According to ML-DFT (r2SCAN), Sc2Mn2Ag2MoPd (P1) has a bulk elastic modulus of 105 GPa.
At the ML-r2SCAN+rVV10 level, ZrBi (Pm-3m) shows a bulk elastic modulus of 100 GPa.